Estimated by a model fitted to DFT

When La(111)/ZrC(001) is calculated with ML-r2SCAN+rVV10 (remark: this method has passed no lab check, and failed one on pairs that react), the work of separation is 2.16 J/m².
When cubic TiW(100) [bcc (100)] deposited on trigonal CaCd2P2(0001) is calculated with ML-r2SCAN+rVV10 (remark: this method failed a lab check: work of separation), the work of separation is 2.15 J/m².
When tetragonal NbP(001) deposited on cubic YMg(100) is calculated with ML-r2SCAN+rVV10, the work of separation is 3.07 J/m².
We ran ML-r2SCAN+rVV10 on P4mm BaTiO3(110) on Fm-3m KH(100) and found that its work of separation is 0.42 J/m².
We ran ML-r2SCAN+rVV10 on Pm-3n Mo3Ge(111) on P21/m Pt6Si5(001) and found that its work of separation is 4.29 J/m².
When cubic RuAl(111) deposited on A15 Nb3Au(111) is calculated with ML-r2SCAN+rVV10, the work of separation is 6.37 J/m².
We ran ML-r2SCAN+rVV10 on Fm-3m Ni(100) on Fm-3m Ba2MgWO6(100) (remark: this method failed a lab check: work of separation) and found that its work of separation is 1.91 J/m².
When tetragonal Sn(101) deposited on monoclinic MoO2(100) is calculated with ML-r2SCAN+rVV10, the work of separation is 0.84 J/m².
When orthorhombic PtGe2(110) deposited on cubic TiN(100) is calculated with ML-r2SCAN+rVV10, the work of separation is 1.14 J/m².
We ran ML-r2SCAN+rVV10 on tetragonal Rb2CaH4(001) deposited on tetragonal HgCdTe2(100) [zincblende (110)] and found that its work of separation is 0.32 J/m².
We ran ML-r2SCAN+rVV10 on P63/mmc Dy(10-10) on Pnma BaSi2O5(100) (remark: this method failed a lab check: work of separation) and found that its work of separation is 0.94 J/m².
We ran ML-r2SCAN+rVV10 on Cmc21 Si2N2O(010) on P63/mmc GaSe(0001) and found that its work of separation is 0.28 J/m².